The ML-estimated lattice thermal conductivity κ_L of As2GdNi2 is of order 3.2 W/mK.